compound, symmetry, case, method, remark, result
PbTa2O6, R-3m, -, ML-HSE, -, estimated energy band gap 4.27 eV
57La2O3-43Bi2O3 glass (mol%), -, -, ML-r²SCAN+rVV10, a learned potential made the glass, mass density 7.05 g cm⁻³
Ca6CrFeAu3S9, No. 69, (010) slab, ML-r²SCAN, -, surface energy σ 0.49 J/m^2
Ca2V2O7, No. 14, "interstitial O, under the most favorable growth conditions for the defect", ML-r²SCAN with HSE06 band edges, further charges may be stable, midgap formation energy 2.00 eV